1. Ca6YSi2Ag3Au6 (C2, no. 5): ML-DFT-r2SCAN heat of formation -0.67 eV/atom
2. Rb2Na4MgGa2Pt5 (Imm2, no. 44): ML-DFT-r2SCAN heat of formation -0.36 eV/atom